1. a-Ta-B-Al (18 at.% B and 17 at.% Al, balance Ta): ML-r2SCAN (remark: a learned potential made the glass) ΔEf -0.12 eV atom⁻¹
2. melt-quenched amorphous aluminum hafnium bismuth oxide (Al0.74Hf0.23Bi0.03O1.615): ML-r²SCAN+rVV10 (remark: a learned potential made the glass) ΔEf -3.31 eV atom⁻¹
3. amorphous Sb30Sc13Se35Te22: ML-r²SCAN+rVV10 (remark: a learned potential made the glass) ΔEf -0.43 eV atom⁻¹
4. amorphous Fe48Zr35Si17 oxide: ML-r²SCAN+rVV10 (remark: a learned potential made the glass) ΔEf -2.90 eV atom⁻¹
5. amorphous B45N38Si17 at 1.885 g/cm³: ML-r²SCAN+rVV10 (remark: a learned potential made the glass) ΔEf -0.54 eV atom⁻¹
6. melt-quenched amorphous Se-As-Sb (8 at.% As and 7 at.% Sb, balance Se): ML-r²SCAN+rVV10 (remark: a learned potential made the glass) ΔEf 0.04 eV atom⁻¹
7. melt-quenched amorphous Te-Si-As (22 at.% Si and 10 at.% As, balance Te): ML-r²SCAN+rVV10 (remark: a learned potential made the glass) ΔEf 0.04 eV atom⁻¹
8. amorphous La68Ti22Ta5Zr5 oxide: ML-r²SCAN+rVV10 (remark: a learned potential made the glass) ΔEf -3.66 eV atom⁻¹
9. amorphous Pb42B33Ge25 oxide: ML-r²SCAN+rVV10 (remark: a learned potential made the glass) ΔEf -1.89 eV atom⁻¹
10. a-Fe-B-Zr (35 at.% B and 10 at.% Zr, balance Fe): ML-r2SCAN (remark: a learned potential made the glass) ΔEf -0.10 eV atom⁻¹
11. amorphous C50H39O6Si5 at 2.428 g/cm³: ML-r²SCAN+rVV10 (remark: a learned potential made the glass) ΔEf 0.00 eV atom⁻¹
12. melt-quenched amorphous IGZO (Ga:In:Zn = 52:28:20): ML-r²SCAN+rVV10 (remark: a learned potential made the glass) ΔEf -1.86 eV atom⁻¹
13. amorphous Co53Fe17B22Zr8: ML-r2SCAN (remark: a learned potential made the glass) ΔEf -0.06 eV atom⁻¹
14. amorphous 56MgO-26BaO-10SrO-8HfO2 (mol%): ML-r²SCAN+rVV10 (remark: a learned potential made the glass) ΔEf -2.99 eV atom⁻¹
15. melt-quenched amorphous Al-Zr-O (cation ratio Al:Zr = 94:6): ML-r²SCAN+rVV10 (remark: a learned potential made the glass) ΔEf -3.26 eV atom⁻¹
16. melt-quenched amorphous Te-As-Sb (26 at.% As and 25 at.% Sb, balance Te): ML-r²SCAN+rVV10 (remark: a learned potential made the glass) ΔEf 0.07 eV atom⁻¹
17. melt-quenched amorphous Ta-Se-Ge (36 at.% Se and 24 at.% Ge, balance Ta): ML-r²SCAN+rVV10 (remark: a learned potential made the glass) ΔEf -0.45 eV atom⁻¹
18. amorphous As45Ga12Te38Se5: ML-r²SCAN+rVV10 (remark: a learned potential made the glass) ΔEf -0.02 eV atom⁻¹
19. melt-quenched amorphous SiBZrON (25.4 at.% Si, 11.9 at.% B, 2.4 at.% Zr, 34.4 at.% O and 26 at.% N): ML-r²SCAN+rVV10 (remark: a learned potential made the glass) ΔEf -2.01 eV atom⁻¹
20. melt-quenched amorphous HfSrON (23.8 at.% Hf, 20.2 at.% Sr, 32.5 at.% O and 23.5 at.% N): ML-r²SCAN+rVV10 (remark: a learned potential made the glass) ΔEf -2.61 eV atom⁻¹
21. melt-quenched amorphous AlSiBON (24.3 at.% Al, 16.4 at.% Si, 3.5 at.% B, 18.4 at.% O and 37.4 at.% N): ML-r²SCAN+rVV10 (remark: a learned potential made the glass) ΔEf -1.78 eV atom⁻¹
22. amorphous In61Ga18Zn13Fe8 oxide: ML-r²SCAN+rVV10 (remark: a learned potential made the glass) ΔEf -1.82 eV atom⁻¹
23. amorphous Ti36Cr27Al20Mg17 oxynitride with 18% N: ML-r²SCAN+rVV10 (remark: a learned potential made the glass) ΔEf -2.71 eV atom⁻¹
24. melt-quenched amorphous aluminum strontium lithium oxide (Al0.59Sr0.27Li0.14O1.225): ML-r²SCAN+rVV10 (remark: a learned potential made the glass) ΔEf -3.16 eV atom⁻¹